Predictions of a model fitted to DFT for possibly hypothetical materials (not first-principles results):

Task: estimate the ML-r2SCAN meta-GGA result for the (30-31) surface of Zr3Ru3GeP2 (space group P-62m).
Answer: work function φ 4.00 eV

Task: estimate the ML-HSE06 hybrid DFT result for the (0 1 0) face of antimony chloride oxide (SbOCl) (space group P21/c, #14) (from the bulk band edges).
Answer: VBM depth below vacuum 7.15 eV

Task: estimate the ML-r2SCAN meta-GGA result for Si and Rh on each other's sites in Er4Rh7Si6 (space group Im-3m) (charge: 0).
Answer: antisite pair formation energy (nearby sites) 2.22 eV

Task: estimate the ML-r²SCAN+U result for perovskite SmVO3.
Answer: bulk elastic modulus 194 GPa

Q: What does ML-r2SCAN meta-GGA give for Co2Si on AlN(10-10)?
A: The interfacial energy is 2.66 J/m2.

Task: estimate the ML model of a dielectric-dependent hybrid+SOC result for SrHfO3/CaZrO3 on SrSnO3(001) (remark: this method failed a lab check).
Answer: ΔEv (first layer relative to the second layer) -0.05 eV

Task: estimate the ML model of the study of adsorption in HSE06+D4 (starting from r²SCAN's structures) result for AlIr3Te8 (0001) (space group P-3m1, #164).
Answer: E_ads(C) from HSE06+D4 4.48 eV

Q: What does ML-r²SCAN with HSE06's shift give for GeSbS glass (atomic ratio Ge:Sb:S = 15:49:36) (remark: a learned potential made the glass; this method failed a lab check)?
A: The estimated Tauc band gap is 0.48 eV.

Task: estimate the ML-r2SCAN meta-GGA result for YIr3Si2 (space group P6/mmm, #191).
Answer: electron-phonon resistivity at 300 K 17.4 μΩ·cm

Q: What does ML-r2SCAN meta-GGA give for Ba6Ca9In10P20 (1 0 -1) (space group C2/c, #15)?
A: The VBM depth below vacuum is 3.81 eV.

Task: estimate the ML-r²SCAN, quasi-harmonic to first order result for Rb6BaSi8O20 (space group P4/mbm).
Answer: r2SCAN-calculated average linear thermal expansivity at T = 300 K 13.0 ppm/K

Q: What does ML-r2SCAN meta-GGA give for LaAu3Zn9 (space group C2/m, #12)?
A: The bulk elastic modulus is 102 GPa.